Properties predicted by machine learning for materials that may not exist (not simulated directly):

ML-r²SCAN run on EuCuSi (P31m) finished: shear modulus G = 37.8 GPa